Approximate values from a learned model for known or invented materials (not calculations):

Ca3Cu8Se6 (C2/m) by ML-r2SCAN => plasma frequency 1.2 eV